Estimated by a model fitted to DFT

At the estimated r2SCAN+rVV10 level, a cubic Pt(100)/cubic Cu3TaTe4(100) stack (remark: this method failed a lab check: work of separation) shows a work of separation W_sep of 1.82 J/m^2.
According to estimated r2SCAN+rVV10, a cubic Ir2P(110)/cubic AuZn(110) stack has a work of separation W_sep of 2.89 J/m^2.
According to estimated r2SCAN+rVV10, Pmmn RuB2(110) on Im-3m Nb(100) has a work of separation W_sep of 4.81 J/m^2.
At the estimated r2SCAN+rVV10 level, Cmc21 Si2N2O(100) on P-3m1 SrMg2Bi2(0001) shows a work of separation W_sep of 1.77 J/m^2.
At the estimated r2SCAN+rVV10 level, Pm-3n Mo3Ge(100) on P21/m TiS3(001) (remark: this method failed a lab check: work of separation) shows a work of separation W_sep of 2.43 J/m^2.
At the estimated r2SCAN+rVV10 level, R-3c Al2O3(0001) on Pnma BaCu2Se2(001) shows a work of separation W_sep of 1.24 J/m^2.
At the estimated r2SCAN+rVV10 level, TaB(111) covered by TiN(001) (remark: this method has passed no lab check, and failed one on pairs that react) shows a work of separation W_sep of 2.4 J/m^2.
At the estimated r2SCAN+rVV10 level, a cubic Nb3Ge(111)/cubic VTc(111) stack shows a work of separation W_sep of 5.76 J/m^2.
At the estimated r2SCAN+rVV10 level, a tetragonal Nb5Se4(110)/orthorhombic Ti9Se2(010) stack shows a work of separation W_sep of 1.81 J/m^2.
At the estimated r2SCAN+rVV10 level, a cubic Co2MnAl(111)/cubic BAs(111)A stack (remark: this method failed a lab check: work of separation) shows a work of separation W_sep of 3.75 J/m^2.
At the estimated r2SCAN+rVV10 level, a hexagonal LaZn5(0001)/monoclinic MoO2(100) stack shows a work of separation W_sep of 1.91 J/m^2.
According to estimated r2SCAN+rVV10, a cubic Ca(110)/cubic K2O(110) stack (remark: this method failed a lab check: work of separation) has a work of separation W_sep of 1.01 J/m^2.
At the estimated r2SCAN+rVV10 level, an orthorhombic Sr2Nb2O7(010)/cubic HgF2(100) stack shows a work of separation W_sep of 0.94 J/m^2.
According to estimated r2SCAN+rVV10, P42/n Hf3Ge(110) on Fm-3m CdF2(110) (remark: this method failed a lab check: work of separation) has a work of separation W_sep of 3.7 J/m^2.
According to estimated r2SCAN+rVV10, a cubic C(110)/rhombohedral RbHoS2(10-14) stack has a work of separation W_sep of 0.7 J/m^2.
According to estimated r2SCAN+rVV10, a tetragonal Si3Ge(110) [diamond structure (100)]/tetragonal WO3(001) stack has a work of separation W_sep of 1.72 J/m^2.
According to estimated r2SCAN+rVV10, a hexagonal BN(0001)/cubic Li2Se(110) stack has a work of separation W_sep of 0.28 J/m^2.
According to estimated r2SCAN+rVV10, Pnma Pt2Ge3(100) on P63mc CdS(10-10) (remark: this method failed a lab check: work of separation) has a work of separation W_sep of 1.15 J/m^2.
At the estimated r2SCAN+rVV10 level, Cu(001) on IrSi(011) (MnP structure) (remark: this method has passed no lab check, and failed one on pairs that react) shows a work of separation W_sep of 3.09 J/m^2.
At the estimated r2SCAN+rVV10 level, a cubic NbC(100)/cubic Ti3AlC(100) stack shows a work of separation W_sep of 2.83 J/m^2.
According to estimated r2SCAN+rVV10, a tetragonal PaAs2(001)/hexagonal LaZn5(0001) stack has a work of separation W_sep of 1.48 J/m^2.
At the estimated r2SCAN+rVV10 level, a trigonal NiTe2(0001)/rhombohedral SmSI(0001) stack (remark: this method failed a lab check: work of separation) shows a work of separation W_sep of 0.22 J/m^2.
At the estimated r2SCAN+rVV10 level, a hexagonal WC(11-20)/cubic Al(111) stack shows a work of separation W_sep of 4.03 J/m^2.
According to estimated r2SCAN+rVV10, a tetragonal RuO2(100)/hexagonal Sr(0001) stack has a work of separation W_sep of 3.81 J/m^2.
At the estimated r2SCAN+rVV10 level, a hexagonal AuSn(0001)/cubic YPd3(111) stack shows a work of separation W_sep of 2.48 J/m^2.
According to estimated r2SCAN+rVV10, Pmmn Cu3Sn(100) on R-3m PtCoO2(0001) has a work of separation W_sep of 4.98 J/m^2.
According to estimated r2SCAN+rVV10, a hexagonal WC(10-10)/cubic ZnTe(110) stack (remark: this method failed a lab check: work of separation) has a work of separation W_sep of 1 J/m^2.
At the estimated r2SCAN+rVV10 level, a tetragonal Ta5Si3(101)/monoclinic Ta2O5(100) stack (remark: this method failed a lab check: work of separation) shows a work of separation W_sep of 2.26 J/m^2.
According to estimated r2SCAN+rVV10, an orthorhombic BeAl2O4(010)/cubic NaI(100) stack has a work of separation W_sep of 0.65 J/m^2.
According to estimated r2SCAN+rVV10, a hexagonal Ru(10-10)/orthorhombic CdUO4(010) stack (remark: this method failed a lab check: work of separation) has a work of separation W_sep of 1.65 J/m^2.
At the estimated r2SCAN+rVV10 level, a hexagonal Pd2Si(10-10)/orthorhombic TaB(010) stack shows a work of separation W_sep of 4.44 J/m^2.
At the estimated r2SCAN+rVV10 level, a hexagonal ZrTe(10-11)/orthorhombic CdP2(100) stack (remark: this method failed a lab check: work of separation) shows a work of separation W_sep of 1.56 J/m^2.